Estimated by a model fitted to DFT

crystal, space group, case, method, result
monoclinic HfO2, P21/c, N on O's site next to Sn on Hf's site, ML-HSE06, association energy for N(O)′ + Sn(Hf)^× ⇌ (N(O)-Sn(Hf))′ (isolated defects minus complex) 0.3 eV
monoclinic zirconium oxide, -, Ta(Zr)-In(Zr), surrogate HSE06, association energy for EF at midgap (isolated defects minus complex) 0.28 eV
gallium(III) nitride (GaN), -, S(N)-La(Ga), ML-estimated HSE06, association energy for La(Ga)^× + S(N)^• ⇌ (La(Ga)-S(N))^• (isolated defects minus complex) -0.11 eV
zinc-blende silicon carbide, -, N(Si)-Cl(C), ML-estimated HSE06, association energy for Cl(C)^• + N(Si)^× ⇌ (Cl(C)-N(Si))^• (isolated defects minus complex) 2.76 eV
diamond cubic Si, Fd-3m, Ag on Si's site next to Pd on Si's site, ML-predicted HSE06, association energy for EF at midgap (isolated defects minus complex) 1.58 eV
c-indium sesquioxide, -, F(i)-Fe(In), estimated HSE06, association energy for Fermi level at the host's own trapped hole's level (isolated defects minus complex) 0.13 eV
sinoite (disilicon dinitride oxide), -, Fe(i)-N(O), ML-HSE06, association energy for neutral defects (isolated defects minus complex) 2.89 eV
diamond (carbon), -, Ti(C)-Ge(C), estimated HSE06, association energy for Ge(C)^× + Ti(C)^• ⇌ (Ge(C)-Ti(C))^• (isolated defects minus complex) 0.01 eV
beta-gallia, #12, O(i)-Sr(Ga), estimated HSE06, association energy for neutral defects (isolated defects minus complex) 1.59 eV
HZO (HfZrO4), #7, "N(i)-La(Hf), an ordered alloy", ML-HSE06, association energy for Fermi level at the host's own trapped hole's level (isolated defects minus complex) -0.38 eV
corundum (aluminium oxide), -, N(O)-Fe(Al), estimated HSE06, association energy for Fe(Al)′ + N(O)′ ⇌ (Fe(Al)-N(O))′′ (isolated defects minus complex) -0.51 eV
CuAu-I ordered InGaAs2, P-4m2, "Cl on As's site next to Zn on In's site, an ordered alloy", ML-HSE06, association energy for neutral defects (isolated defects minus complex) 1.39 eV
rutile GeO2, P42/mnm, As on Ge's site next to Cl on O's site, estimated HSE06, association energy for neutral defects (isolated defects minus complex) 1.22 eV
hexagonal lanthanum(III) oxide, -, K(i)-C(O), estimated HSE06, association energy for EF at midgap (isolated defects minus complex) -0.19 eV